Surrogate-model predictions for real and hypothetical materials.

crystal  space group  system  functional  remark  result
V₀.₇Ta₀.₃O₂.₅/GaN gate stack  -  -  ML-r2SCAN with hybrid band edges  a learned potential made the glass; this method failed a lab check  band offset CBM(V₀.₇Ta₀.₃O₂.₅) − CBM(GaN) 0.7 eV
SrWO4  I41/amd  (101) surface  ML-DFT (r2SCAN)  -  surface energy 0.5 J/m2
NH4PbBr3  Pnma  O on N's site  ML-hybrid DFT (HSE06)  further charges may be stable  charge-state transition level (0/−1) referenced to the VBM 1.6 eV
aluminum containing dissolved fluorine at 650 kelvin  -  -  ML-DFT (r2SCAN)  -  Gibbs free energy of grain boundary segregation -0.7 eV
Fr₂FeHgO₃  R3̄m, rhombohedral  -  ML-hybrid DFT (HSE06)  -  predicted bandgap 2.8 eV
Fm-3m Pt(111) on P4mm BaTiO3(100)  -  -  ML-r2SCAN+rVV10  this method failed a lab check  work of separation per unit area 1.5 J/m2
CaY₅In₄  Immm, orthorhombic  -  ML-DFT (r2SCAN)  -  bare plasma frequency ω_pl 2.3 eV
Y₆GeSe₅  C2/m, monoclinic  -  ML-DFT (r2SCAN)  -  intrinsic resistivity at 300 K 26 micro-ohm cm
zirconium (Zr)  P6₃/mmc, hexagonal  dilute V dopant  ML-DFT (r2SCAN)  -  heat of solution with respect to the pure elemental solute 0.6 eV
Mg₇Bi₃O₂  I4/mmm, tetragonal  -  ML-DFT (r2SCAN)  -  intrinsic resistivity at 300 K 57 micro-ohm cm
CuVF₆  Fm3̄m, cubic  (1 0 0) surface plane  ML-r2SCAN+U  -  surface energy 0.3 J/m2
AlSnO₃  P3₁, trigonal  V(O) defect, defect formation energy minimized over growth conditions  ML-r2SCAN with HSE06 band edges  further charges may be stable  E_form (E_F at midgap) 1.8 eV